Estimates for ideal, clean interfaces

| Compound | Functional | Work of separation [J/m²] |
|---|---|---|
| I4/mmm MoSi₂(101)/P6₃/mmc C(0001) interface | surrogate r2SCAN+rVV10 | 0.4 |
| P-6m2 MoP(0001)/C2/m CuAl(11-2) interface | surrogate r2SCAN+rVV10 | 4.1 |